Rough figures, taken from calculations and perturbed at random

[approximate r2SCAN] Si (Fd-3m), He migration by the interstitial mechanism, diamond-cubic, charge 0: long-range migration barrier (in all three dimensions) = 0.88 eV
[approximate HSE06] hexagonal La2O3 (P-3m1), N_O-Si_La complex (remark: N_O–Si_La(+6) may not be converged; the host may rearrange around N_O(+7); N_O(+7) may not be converged): binding energy (positive if they attract) (Fermi level at the host's own trapped hole's level) = 0.12 eV
[approximate HSE06] α-quartz SiO2, complex of the O vacancy and a vacant O site: reaction energy gain for v_O(0) + v_O(0) → v_O–v_O(0) = 0.38 eV
[approximate HSE06] wurtzite GaN, interstitial N: +1/0 ionization level above the VBM = 1.92 eV
[approximate HSE06] sphalerite (ZnS), Na occupying one Zn site and a single Cl atom replacing S on neighbouring sites: binding energy, neutral complex from neutral partners = 4.32 eV
[approximate HSE06] monoclinic HfO2 (P21/c), S_O-Ti_Hf complex: defect-pair binding energy for S_O(+2) + Ti_Hf(0) → S_O–Ti_Hf(+2) = 0.78 eV
[approximate HSE06] 4H-SiC, Al on Si's site next to interstitial H: binding energy for E_F pinned at the conduction band's bottom = -0.69 eV
[approximate r2SCAN] fluorite CaF2, As interstitial [+3] (remark: 3 of the search's elastic bands or relaxations gave no result, which could hide a lower path; r2SCAN's barrier changed by -0.37 eV from the smaller supercell to the larger, so it may not be converged in the cell's size; The lowest form's or the saddle's largest moves, in the smaller cell and then in HSE06, add up to over 0.8 Å, so HSE06's value is less sure): migration enthalpy (in all three dimensions) = 1.9 eV